Estimates for ideal, clean interfaces

[estimated r²SCAN+rVV10] cubic K (100) grown on cubic LaRu2 (100): work of separation = 1.07 J/m²
[estimated r²SCAN+rVV10] Re (0001) bonded to TiB (101) (remark: this method has passed no lab check, and failed one on pairs that react): work of separation = 4.54 J/m²
[estimated r²SCAN+rVV10] cubic LiCl (100) grown on rhombohedral InSe (0001): work of separation = 0.24 J/m²
[estimated r²SCAN+rVV10] rhombohedral InF3 (0001) grown on trigonal Ho2O2Se (0001): work of separation = 1.09 J/m²
[estimated r²SCAN+rVV10] Fd-3m ZrW2(110) on P42/mnm RuO2(100): work of separation = 6.1 J/m²
[estimated r²SCAN+rVV10] P-3m1 HfS2(0001) on P21/c PrCuS2(001): work of separation = 0.32 J/m²
[estimated r²SCAN+rVV10] cubic SrMg (110) grown on tetragonal SrGa4 (112): work of separation = 1.41 J/m²
[estimated r²SCAN+rVV10] orthorhombic Y3Ge5 (001) grown on orthorhombic PdSe2 (001) (remark: this method failed a lab check: work of separation): work of separation = 0.94 J/m²